Approximate values from a learned model for known or invented materials.

We ran ML-r²SCAN shifted to the HSE06 gap on SrPtTeO6 [P312] and found that its Δn (long-wavelength limit) is 0.17. When GaBAs2S8 [Cmmm] is calculated with ML-r²SCAN+U shifted to the HSE06 gap, the Δn (long-wavelength limit) is 0.3. We ran ML-r²SCAN+U shifted to the HSE06 gap on Li2ZrMoO6 [R3] and found that its Δn (long-wavelength limit) is 0.04. We ran ML-r²SCAN+rVV10 shifted to the HSE06 gap on Li2CuPuCl8 [P-1] and found that its Δn (long-wavelength limit) is 0.17. When C2Br6 [Pnma] is calculated with ML-r²SCAN+rVV10 shifted to the HSE06 gap, the Δn (long-wavelength limit) is 0.22. We ran ML-r²SCAN shifted to the HSE06 gap on CaNp4Cd3O16 [P-4m2] and found that its Δn (long-wavelength limit) is 0.10. We ran ML-r²SCAN+rVV10 shifted to the HSE06 gap on Sb18H14AuF2PS [P-1] and found that its Δn (long-wavelength limit) is 0.4. When RbLaGeS4 [P21/m] is calculated with ML-r²SCAN+rVV10 shifted to the HSE06 gap, the Δn (long-wavelength limit) is 0.09. We ran ML-r²SCAN shifted to the HSE06 gap on Ti4In2CuSi4N13 [Pbcm] and found that its Δn (long-wavelength limit) is 0.14. When CsK4CdH9Ru3Pb [P1] is calculated with ML-r²SCAN shifted to the HSE06 gap, the Δn (long-wavelength limit) is 0.3. When CaNi4HgP4O16 [I-4] is calculated with ML-r²SCAN+U shifted to the HSE06 gap, the Δn (long-wavelength limit) is 0.03. We ran ML-r²SCAN+rVV10 shifted to the HSE06 gap on RbNaHg2Cl6 [R-3] and found that its Δn (long-wavelength limit) is 0.04. When Li4Ca2Ac2Sc2Cu2Te11 [P-1] is calculated with ML-r²SCAN shifted to the HSE06 gap, the Δn (long-wavelength limit) is 0.08. We ran ML-r²SCAN+rVV10 shifted to the HSE06 gap on RbTaV2O8 [Cmce] and found that its Δn (long-wavelength limit) is 0.04. We ran ML-r²SCAN+U shifted to the HSE06 gap on AlCr2CoO6 [C2/c] and found that its Δn (long-wavelength limit) is 0.06. We ran ML-r²SCAN+rVV10 shifted to the HSE06 gap on Zn15H11ClCuN3O4 [P-1] and found that its Δn (long-wavelength limit) is 0.08. We ran ML-r²SCAN+rVV10 shifted to the HSE06 gap on C9H4Cl6Ir4 [P21] and found that its Δn (long-wavelength limit) is 0.17. We ran ML-r²SCAN+U shifted to the HSE06 gap on TiW3(AsO4)6 [P63] and found that its Δn (long-wavelength limit) is 0.03. When BaPbGe2Se4 [P2/m] is calculated with ML-r²SCAN shifted to the HSE06 gap + SOC, the Δn (long-wavelength limit) is 0.20. We ran ML-r²SCAN+rVV10 shifted to the HSE06 gap on La2Ag4TeH12O2 [Ibca] and found that its Δn (long-wavelength limit) is 0.09. When MgGeN2 [P-6] is calculated with ML-r²SCAN shifted to the HSE06 gap, the Δn (long-wavelength limit) is 0.04. We ran ML-r²SCAN+U+rVV10 shifted to the HSE06 gap on CsSrCoCl5 [C2/c] and found that its Δn (long-wavelength limit) is 0.017. When SrAl2GeO6 [P1] is calculated with ML-r²SCAN shifted to the HSE06 gap, the Δn (long-wavelength limit) is 0.03. We ran ML-r²SCAN+rVV10 shifted to the HSE06 gap on ZrTiMoO7 [P21/c] and found that its Δn (long-wavelength limit) is 0.08. When KHoP4O12 [C2/c] is calculated with ML-r²SCAN shifted to the HSE06 gap, the Δn (long-wavelength limit) is 0.022. When Rb2Ag3NaCl6 [C2/m] is calculated with ML-r²SCAN+rVV10 shifted to the HSE06 gap, the Δn (long-wavelength limit) is 0.013. We ran ML-r²SCAN+U+rVV10 shifted to the HSE06 gap on MnH2F6 [C2/c] and found that its Δn (long-wavelength limit) is 0.15. When Dy2PdGeO6 [C2/c] is calculated with ML-r²SCAN shifted to the HSE06 gap, the Δn (long-wavelength limit) is 0.13. We ran ML-r²SCAN shifted to the HSE06 gap on K3LiBe2F8 [P-3m1] and found that its Δn (long-wavelength limit) is 0.003. When RbBa3EuO6 [R-3c] is calculated with ML-r²SCAN shifted to the HSE06 gap, the Δn (long-wavelength limit) is 0.06. When C15H19ClO2S [Cm] is calculated with ML-r²SCAN+rVV10 shifted to the HSE06 gap, the Δn (long-wavelength limit) is 0.15. When Al(NH3)2Cl3 [I222] is calculated with ML-r²SCAN+rVV10 shifted to the HSE06 gap, the Δn (long-wavelength limit) is 0.04.